Q: What does ML-r2SCAN meta-GGA give for Sr<sub>3</sub>Au<sub>2</sub>Al intermetallic (space group Pnma)?
A: The density of states at the Fermi level is 0.66 per eV per atom.

Task: estimate the ML-r2SCAN meta-GGA result for TiAuSn (space group P63mc).
Answer: density of states at the Fermi level 0.29 per eV per atom

Task: estimate the ML-r2SCAN meta-GGA result for Cr2CeLiO (space group P4/mmm).
Answer: density of states at the Fermi level 0.58 per eV per atom

Task: estimate the ML-r2SCAN meta-GGA result for Hf<sub>4</sub>SiC<sub>2</sub> (space group Cmcm).
Answer: density of states at the Fermi level 0.36 per eV per atom

Q: What does ML-r2SCAN meta-GGA give for LaMn<sub>2</sub>Al<sub>3</sub> intermetallic (space group P6/mmm)?
A: The density of states at the Fermi level is 0.45 per eV per atom.

Q: What does ML-r2SCAN meta-GGA give for Y<sub>8</sub>GaAl<sub>2</sub> intermetallic (space group C2/m)?
A: The density of states at the Fermi level is 0.8 per eV per atom.

Q: What does ML-r2SCAN meta-GGA give for Mg<sub>13</sub>Sc<sub>5</sub>Zn<sub>3</sub>Au<sub>2</sub> intermetallic (space group P2<sub>1</sub>/m)?
A: The density of states at the Fermi level is 0.50 per eV per atom.

Q: What does ML-r2SCAN+rVV10 give for Nb<sub>7</sub>Te<sub>12</sub> (niobium telluride) (space group C2/m)?
A: The density of states at the Fermi level is 0.47 per eV per atom.

Q: What does ML-r2SCAN meta-GGA give for Sc<sub>8</sub>Mn<sub>2</sub>Sn intermetallic (space group Imm2)?
A: The density of states at the Fermi level is 0.69 per eV per atom.

Task: estimate the ML-r2SCAN meta-GGA result for La<sub>2</sub>MgCo intermetallic (space group Pnma).
Answer: density of states at the Fermi level 0.8 per eV per atom

Q: What does ML-r2SCAN meta-GGA give for CaYPtTe (calcium yttrium platinum telluride) (space group Amm2)?
A: The density of states at the Fermi level is 0.41 per eV per atom.

Task: estimate the ML-r2SCAN meta-GGA result for Mn<sub>2</sub>PtN (manganese platinum nitride) (space group Pmmn).
Answer: density of states at the Fermi level 0.31 per eV per atom

Task: estimate the ML-r2SCAN meta-GGA result for Ca<sub>2</sub>Ag<sub>4</sub>B<sub>3</sub>Pt<sub>9</sub> (space group Cmcm).
Answer: density of states at the Fermi level 0.24 per eV per atom

Q: What does ML-r2SCAN meta-GGA give for Ba<sub>4</sub>SrAl<sub>4</sub>In<sub>4</sub>Sn (space group P-3m1)?
A: The density of states at the Fermi level is 0.32 per eV per atom.

Q: What does ML-r2SCAN meta-GGA give for Ti4IrCu2Ag (space group R-3m)?
A: The density of states at the Fermi level is 0.8 per eV per atom.

Q: What does ML-r2SCAN+rVV10 give for NdIrIn<sub>2</sub> intermetallic (space group Cmcm)?
A: The density of states at the Fermi level is 0.56 per eV per atom.

Task: estimate the ML-r2SCAN meta-GGA result for Hf<sub>3</sub>Nb<sub>3</sub>Ru<sub>10</sub>B<sub>4</sub> (hafnium niobium ruthenium boride) (space group Amm2).
Answer: density of states at the Fermi level 0.23 per eV per atom

Task: estimate the ML-r2SCAN meta-GGA result for Zr6GeN5 (space group C2/m).
Answer: density of states at the Fermi level 0.35 per eV per atom

Task: estimate the ML-r2SCAN meta-GGA result for Ba2Cu6GaSn (space group C2/m).
Answer: density of states at the Fermi level 0.40 per eV per atom

Q: What does ML-r2SCAN meta-GGA give for Y2Ir3ZnTi4 (space group P-4m2)?
A: The density of states at the Fermi level is 0.9 per eV per atom.

Task: estimate the ML-r2SCAN meta-GGA result for rhombohedral LaScCu2 (space group R-3m).
Answer: density of states at the Fermi level 0.71 per eV per atom

Task: estimate the ML-r2SCAN meta-GGA result for Sc2PdRu3 (space group Fmmm).
Answer: density of states at the Fermi level 0.64 per eV per atom

Task: estimate the ML-r2SCAN meta-GGA result for V<sub>2</sub>PtAu<sub>2</sub> intermetallic (space group P4/mbm).
Answer: density of states at the Fermi level 0.62 per eV per atom

Q: What does ML-r2SCAN meta-GGA give for SrSc<sub>5</sub>Al<sub>2</sub> intermetallic (space group Immm)?
A: The density of states at the Fermi level is 0.7 per eV per atom.

Task: estimate the ML-r2SCAN meta-GGA result for Sr<sub>4</sub>Ga<sub>2</sub>Pd<sub>15</sub>Au<sub>5</sub> intermetallic (space group P3).
Answer: density of states at the Fermi level 0.31 per eV per atom

Q: What does ML-r2SCAN meta-GGA give for O6CoGe (space group Pm-3)?
A: The density of states at the Fermi level is 0.30 per eV per atom.

Task: estimate the ML-r2SCAN meta-GGA result for Y2RhAg3Ge4 (space group P-4m2).
Answer: density of states at the Fermi level 0.46 per eV per atom

Q: What does ML-r2SCAN meta-GGA give for W3C2 (space group C2/m)?
A: The density of states at the Fermi level is 0.42 per eV per atom.

Q: What does ML-r2SCAN meta-GGA give for YTi4Ir5 (space group P4/mmm)?
A: The density of states at the Fermi level is 0.7 per eV per atom.

Task: estimate the ML-r2SCAN+rVV10 result for Ba<sub>6</sub>PtSb<sub>2</sub>N (space group P2<sub>1</sub>/c).
Answer: density of states at the Fermi level 0.23 per eV per atom

Task: estimate the ML-r2SCAN+rVV10 result for Cu<sub>2</sub>InHgAs<sub>4</sub> (copper indium mercury arsenide) (space group I-42m).
Answer: density of states at the Fermi level 0.42 per eV per atom

Q: What does ML-r2SCAN+rVV10 give for Ta<sub>7</sub>P<sub>8</sub>IrO<sub>4</sub> (space group Cmmm)?
A: The density of states at the Fermi level is 0.26 per eV per atom.